Machine-learning estimates (not first-principles results)

Calculations on melt-quenched amorphous (HfO2)0.857(TiO2)0.122(Al2O3)0.02 with ML-r2SCAN (remark: a learned potential made the glass) yield an εs of 19.7.
Calculations on melt-quenched amorphous (Ta2O5)0.532(ZrO2)0.21(TiO2)0.177(Li2O)0.081 with ML-r2SCAN (remark: a learned potential made the glass) yield an εs of 20.0.
Calculations on melt-quenched amorphous Ge38As4Se58 with ML-r2SCAN (remark: a learned potential made the glass) yield an εs of 12.7.
Calculations on melt-quenched amorphous Ge26As30Se24S20 with ML-r2SCAN (remark: a learned potential made the glass) yield an εs of 11.6.
With ML-r2SCAN, we obtain for melt-quenched amorphous (MgO)0.883(La2O3)0.117 (remark: a learned potential made the glass) an εs of 14.5.
Calculations on amorphous Cr60B17Lu13Al10 oxide with ML-r2SCAN (remark: a learned potential made the glass) yield an εs of 9.5.
Calculations on melt-quenched amorphous (MgO)0.66(ZrO2)0.25(WO3)0.09 with ML-r2SCAN (remark: a learned potential made the glass) yield an εs of 15.1.
Calculations on melt-quenched amorphous (In2O3)0.85(P2O5)0.1(B2O3)0.05 with ML-r2SCAN (remark: a learned potential made the glass) yield an εs of 14.7.
With ML-r2SCAN, we obtain for amorphous Zr55Na23Ti22 oxide (remark: a learned potential made the glass) an εs of 20.4.
Calculations on amorphous Si79Te14Ni7 oxide with ML-r2SCAN (remark: a learned potential made the glass) yield an εs of 5.05.
Calculations on melt-quenched amorphous (Nb2O5)0.85(La2O3)0.15 with ML-r2SCAN (remark: a learned potential made the glass) yield an εs of 23.6.
Calculations on melt-quenched amorphous (P2O5)0.198(SiO2)0.407(ZrO2)0.299(BaO)0.096 with ML-r2SCAN (remark: a learned potential made the glass) yield an εs of 7.6.
With ML-r2SCAN, we obtain for melt-quenched amorphous As24Se28S48 (remark: a learned potential made the glass) an εs of 7.8.
With ML-r2SCAN, we obtain for amorphous Mn56La44 oxide (remark: a learned potential made the glass) an εs of 17.2.
Calculations on melt-quenched amorphous Ge13As22Sb38Se27 with ML-r2SCAN (remark: a learned potential made the glass) yield an εs of 26.5.
Calculations on melt-quenched amorphous (Al2O3)0.504(TiO2)0.406(HfO2)0.09 with ML-r2SCAN (remark: a learned potential made the glass) yield an εs of 13.5.
Calculations on melt-quenched amorphous Ge41Sb11Te26Se22 with ML-r2SCAN (remark: a learned potential made the glass) yield an εs of 29.0.
With ML-r2SCAN, we obtain for amorphous N61Si35C4 at 2.909 g/cm³ (remark: a learned potential made the glass) an εs of 7.9.
With ML-r2SCAN, we obtain for melt-quenched amorphous (GeO2)0.494(Ta2O5)0.139(Ga2O3)0.127(WO3)0.241 (remark: a learned potential made the glass) an εs of 8.9.
With ML-r2SCAN, we obtain for melt-quenched amorphous (SiO2)0.77(P2O5)0.109(BaO)0.08(Y2O3)0.04 (remark: a learned potential made the glass) an εs of 5.31.
Calculations on melt-quenched amorphous (HfO2)0.887(SrO)0.082(Y2O3)0.031 with ML-r2SCAN (remark: a learned potential made the glass) yield an εs of 18.3.
With ML-r2SCAN, we obtain for melt-quenched amorphous (Ga2O3)0.579(Al2O3)0.29(SnO2)0.131 (remark: a learned potential made the glass) an εs of 10.8.
With ML-r2SCAN, we obtain for melt-quenched amorphous (SiO2)0.63(Al2O3)0.152(HfO2)0.158(Nb2O5)0.061 (remark: a learned potential made the glass) an εs of 6.75.
Calculations on amorphous B88La12 oxide with ML-r2SCAN (remark: a learned potential made the glass) yield an εs of 6.09.